Rough figures, taken from calculations and perturbed at random

aluminum nitride, nearest-neighbor C_N–Ca_Al pair by approximate HSE06 → (0/−1) charge transition level above the VBM 1.62 eV
gallium(III) nitride, nearest-neighbor Fe_Ga–V_N pair by approximate HSE06 → (0/−1) charge transition level above the VBM 2.26 eV
monoclinic HfO2 (P21/c), Y on Hf's site next to Y on Hf's site by approximate HSE06 (remark: the host may rearrange around Y_Hf–Y_Hf(+1)) → (+1/0) charge transition level above the VBM -0.07 eV